Formula  Space group  System  Functional  Remark  Result
RuDyGeSi  #11  -  ML-DFT (r2SCAN)  -  Debye temperature 337 K
SrBi2As2PbO8  #172  -  ML-r2SCAN shifted to the HSE06 gap  -  E_onset (direct absorption, α = 10/μm) 4.60 eV
HfAgP  P-6m2  -  ML-DFT (r2SCAN)  -  interband imaginary permittivity ε″ at 1 eV 31.1
Cs2KIrF6  Fm-3m  -  ML-r2SCAN+SOC  -  valence-band spin-splitting constant 0.0000 eV Å
cubic Ti3AlC(100)/orthorhombic Ca2Si(100)  -  -  ML-r2SCAN+rVV10  -  closest atomic contact across the interface 2.46 angstrom
Bi6MgO20V4  #2  -  ML-DFT (r2SCAN)  -  elastic stiffness constant C12 34 GPa
Ba7Si4Cl28  #2  -  ML-DD-r2SCANH with spin-orbit coupling  -  bandgap difference (lowest direct − fundamental, DD-r2SCANH) 0.014 eV
PbGe3S4  #6  -  ML-r2SCAN+rVV10 and r2SCAN  -  unsigned hydrostatic piezo coefficient dh 11.15 pC/N
Pb2ZrHfO6  Cc  -  ML-r2SCAN shifted to the HSE06 gap  -  Δn(589 nm) 0.045
W4Cd3Tl4Cs6S18  #65  -  ML-r2SCAN+rVV10 shifted to the HSE06 gap  -  Δn(589 nm) 0.194
Pd2BaSbP  #139  -  ML-DFT (r2SCAN)  -  ⟨ε2^inter⟩ (800–2500 nm) 22.0
ScP2Se6  #84  -  ML-r2SCAN+rVV10  -  hole effective mass along c 1.56 m₀
ZnTe  P63mc  Li on Zn's site, in the growth that favours it most  ML-r2SCAN+rVV10 with HSE06 band edges  further charges may be stable  formation energy E_f of the defect with charge -1 for a Fermi level at the top of the valence band 0.88 eV
Cu2SrGeSe4  #121  -  ML-DFT (r2SCAN)  -  energy-harvesting figure of merit FOM_max 0.55 GPa
FeCsF4  #51  -  ML-r2SCAN+U shifted to the HSE06 gap  -  real refractive index (589 nm) 1.56
Ti3Zn3Fe4P9W3O41  #2  -  ML-hybrid DFT (HSE06)  -  index of refraction 1.87